Machine-learning estimates (not simulated directly):

* O9Sn3SrZr in #188: ML-HSE06 ε_∞ 3.40
* As2S2Se in #14, Ag_As center, at the allowed chemical potentials that minimize its formation energy: ML-r2SCAN+rVV10 with HSE06 band edges (remark: further charges may be stable) formation energy (E_F = E_g/2) 1.21 eV